Output of a DFT surrogate for possibly hypothetical materials (not first-principles results)

| Formula | Symmetry | System | Functional | Ionization potential [eV] |
|---|---|---|---|---|
| InSr₄Sb₆F₁₅ (100) | C2/m | from the bulk band edges | ML-HSE06 hybrid DFT | 4.51 |